Properties predicted by machine learning for known or invented materials.

We ran ML-DFT-r2SCAN on Ir3Rh on amorphous ZrO2 (remark: a learned potential made the glass; this method failed a lab check) and found that its EWF is 4.81 eV.